Values estimated by a neural network for real and hypothetical materials.

[ML-DFT (r2SCAN)] monoclinic La10Sc5SiTe14S5 (C2/m, #12): resistivity ρ at 300 K = 98 micro-ohm cm
[ML-DFT (r2SCAN)] tetragonal HfTiN2 (P4/mmm, #123): resistivity ρ at 300 K = 21.5 micro-ohm cm
[ML-DFT (r2SCAN)] cubic NbFeCoGe (F-43m, #216): resistivity ρ at 300 K = 55 micro-ohm cm
[ML-DFT (r2SCAN)] trigonal Mg2Pt3Zn (P-3m1, #164): resistivity ρ at 300 K = 3.98 micro-ohm cm
[ML-DFT (r2SCAN)] tetragonal Ti11Mn8BN3 (P4mm, #99): resistivity ρ at 300 K = 54 micro-ohm cm
[ML-DFT (PBEsol)] orthorhombic HfTaB2 (Amm2, #38): resistivity ρ at 300 K = 12.2 micro-ohm cm
[ML-DFT (PBEsol)] orthorhombic Ti3MgB5 (P21212, #18): resistivity ρ at 300 K = 16.5 micro-ohm cm
[ML-DFT (r2SCAN)] rhombohedral MgPt3Ga3 (R3m, #160): resistivity ρ at 300 K = 17.4 micro-ohm cm
[ML-DFT (r2SCAN)] orthorhombic Hf4GaN2 (Cmcm, #63): resistivity ρ at 300 K = 37.6 micro-ohm cm
[ML-DFT (r2SCAN)] BaPdAl (P213): resistivity ρ at 300 K = 53 micro-ohm cm
[ML-DFT (r2SCAN)] orthorhombic Rh3Ga16 (Ccce, #68): resistivity ρ at 300 K = 68 micro-ohm cm
[ML-DFT (r2SCAN)] YNb2Si2 (Amm2): resistivity ρ at 300 K = 27.7 micro-ohm cm